Properties predicted by machine learning for known or invented materials (not first-principles results):

[ML-r²SCAN with spin–orbit coupling] SnBeTl2Te4 (I-42m): r2SCAN gap with SOC = 0.36 eV
[ML-r2SCAN meta-GGA] Pt3Te2 (R32): reflectance at the dip minimum = 52.1 %
[ML-r²SCAN+rVV10] Ga(010) on ScB2(10−11) (aluminium diboride structure) (remark: this method failed a lab check): θc = 43 degrees
[ML-r²SCAN+rVV10] NaCdBi (Pnma): mass density = 6.86 g/cm3
[ML-r²SCAN+rVV10] a-(SnO2)0.684(B2O3)0.243(Al2O3)0.072 (remark: a learned potential made the glass): mean cationic coordination number ⟨CN⟩ = 4.86
[ML-r2SCAN meta-GGA] Ir4Cd2Nb2Hf2Ca5 (Fdd2): longitudinal elastic wave velocity (vl) = 3.88 km/s
[ML-r²SCAN with HSE06 band edges] Ti3Bi6TeO18 (P1), bismuth vacancy (VBi) (remark: further charges may be stable): Ec − ε(+1/0) = 2.84 eV
[ML-r2SCAN meta-GGA] MnIr2Al3 (P4/mmm): transport spin polarisation = 8 %
[ML-r²SCAN+rVV10] CuAu3(111) (Pm-3m)/AuSn4(001) (Ccce): minimum distance across the interface d_min = 2.64 Å
[ML-r²SCAN+rVV10] Zn2GeTe4 (Fddd): cell volume per atom = 30.2 Å³ per atom
[ML-r2SCAN meta-GGA] Sc3MgCa2Ge4 (P-4m2): Im ε_inter at ħω = 1.25 eV = 14.8
[ML-r²SCAN+rVV10] Zn2Au2Ba3As4 (P-3m1): daylight transmission at 10 nm thickness = 30.2 %